Predictions of a model fitted to DFT for real and hypothetical materials (not simulated directly).

[ML-r2SCAN+rVV10] 1L-WSSe (S side down) on an In (101) electrode: work of adhesion W_adh for rigid separation = 0.42 J/m²
[ML-r2SCAN+rVV10] monolayer SnSe on PtTe2: work of adhesion W_adh for rigid separation = 0.39 J/m²
[ML-r2SCAN+rVV10] 1L-ZrNCl on a Zn (0001) electrode: work of adhesion W_adh for rigid separation = 0.31 J/m²
[ML-r2SCAN+rVV10] 1L-BiOBr on a Ta (111) electrode: work of adhesion W_adh for rigid separation = 0.83 J/m²
[ML-r2SCAN+rVV10] 1L-HfSe2 on a Ta2Se electrode: work of adhesion W_adh for rigid separation = 0.38 J/m²
[ML-r2SCAN+rVV10] 1L-BiOBr on a Ni (100) electrode: work of adhesion W_adh for rigid separation = 0.70 J/m²
[ML-r2SCAN+rVV10] 1L-HfS2 on a NiSi2 (111) electrode: work of adhesion W_adh for rigid separation = 0.51 J/m²
[ML-r2SCAN+rVV10] 1L-BiOCl on a NiAl (110) electrode: work of adhesion W_adh for rigid separation = 0.25 J/m²
[ML-r2SCAN+rVV10] 1L-BiOBr on an As (0001) electrode: work of adhesion W_adh for rigid separation = 0.24 J/m²
[ML-r2SCAN+rVV10] monolayer PtTe2 on Mo(110): work of adhesion W_adh for rigid separation = 1.95 J/m²
[ML-r2SCAN+rVV10] 1L-SnSe2 on an Ir (100) electrode: work of adhesion W_adh for rigid separation = 4.84 J/m²
[ML-r2SCAN+rVV10] monolayer MoSe2 on Ti3C2Cl2: work of adhesion W_adh for rigid separation = 0.28 J/m²